Surrogate-model predictions

We ran ML-estimated HSE06 on a nearest-neighbor pair of a Ni_i interstitial and substitutional Re on the W sublattice in 2H-WS2 (remark: shallow levels aren't counted) and found that its location of ε(0/-1) above the valence band edge is 1.43 eV.